Surrogate-model predictions

surrogate r2SCAN run on SiC (F-43m), Mo_Si with a neighbouring V_Si in charge state -1, 3C finished: long-range migration barrier = 4.04 eV
surrogate r2SCAN run on germanium, +2 state of diffusing Si interstitials finished: long-range migration barrier = 1.07 eV
ML-estimated r2SCAN run on anatase TiO2, Zn_int^+3 finished: diffusion barrier = 0.95 eV
ML-r2SCAN run on HfO2 (Pca21), Be hopping via vacancies, polar orthorhombic, on Hf's site, paired with a vacancy of Hf, charge -6 finished: migration enthalpy = 1.82 eV
ML-HSE06 run on Al2O3 (C2/m), interstitial Mn diffusion, θ-phase, charge +3 finished: migration energy = 0.89 eV
ML-estimated r2SCAN run on GaN (P63mc), Ga-site Li with an adjacent Ga vacancy [-5], wurtzite finished: activation energy for migration = 1.95 eV
ML-predicted r2SCAN run on Ta (Im-3m), substitutional In on the Ta sublattice diffusing with a Ta vacancy, bcc finished: hopping barrier for long-range diffusion = 0.97 eV
ML-predicted r2SCAN run on CaF2, mobile interstitial Sb, q = +5, fluorite-type finished: activation energy for migration = 2.97 eV
surrogate r2SCAN run on ZnS (F-43m), Ti migration by the interstitial mechanism, zinc-blende, charge 0 finished: kinetic barrier to long-range diffusion = 1.18 eV
ML-estimated r2SCAN run on TiC, Fe_Ti with a neighbouring V_Ti, rock-salt finished: migration enthalpy = 4.94 eV
ML-r2SCAN run on TiSi2 (Fddd), Se hopping via vacancies, C54, on Ti's site, paired with a vacancy of Ti finished: migration enthalpy = 4.14 eV
ML-predicted r2SCAN run on C, mobile interstitial Sb in the -1 charge state, diamond-cubic finished: diffusion barrier = 5.9 eV
ML-predicted r2SCAN run on GeO2 (P3121), Se(i) with charge +2, α-quartz finished: migration enthalpy = 1.04 eV
estimated HSE06 run on BAs (F-43m), Sr hopping via vacancies, zinc-blende, on B's site, paired with a vacancy of B, charge +2 finished: rate-limiting migration barrier = 3.87 eV
estimated HSE06 run on ZnTe, -1 state of F_Te bound to a nearest-neighbour Te vacancy, zinc-blende finished: energy barrier for diffusion (excluding formation) = 2.13 eV
ML-estimated r2SCAN run on tetragonal ZrO2, interstitial In atom with charge +3 finished: kinetic barrier to long-range diffusion = 1.77 eV